Machine-learning estimates, not calculations

According to estimated r2SCAN+rVV10, VTc (110) (Pm-3m) on top of nickel monosilicide (001) (Pnma) has a separation work of 4.19 J/m^2.

At the estimated r2SCAN+rVV10 level, the chromium (110)/calcium molybdate (112) interface (remark: this method failed a lab check: a work of adhesion's change between two substrates) shows an ideal work of separation (W_sep) of 1.43 J/m^2.

According to estimated r2SCAN+rVV10, ruthenium dioxide (101) (P4_2/mnm) on top of V3B2 (110) (P4/mbm) has a separation work of 5.66 J/m^2.

According to estimated r2SCAN+rVV10, Pd7Se2 (001) (P2_1/c) on top of NdHg (110) (Pm-3m) has a separation work of 3.03 J/m^2.